# Surrogate-model predictions

When Al0.5Ga0.5P0.6875Sb0.3125/In0.5Ga0.5P on In0.0625Ga0.9375As(001) is calculated with ML-HSE06 + SOC (remark: this method failed a lab check), the electron barrier from the first layer into the second is -0.04 eV.

When tungsten(110) on top of YLF(112) is calculated with ML-r2SCAN+rVV10 (remark: this method failed a lab check), the work of separation is 0.69 J/m².